Approximate values from a learned model

With ML-r²SCAN, we obtain for CaCo2 (Fd-3m, #227) an ε2^inter(1 eV) of 41.
Calculations on a MoRh3/InAlAs2(110) stack with ML-r2SCAN with HSE06 band edges (remark: this method failed a lab check) yield a Schottky barrier Φp of 0.8 eV.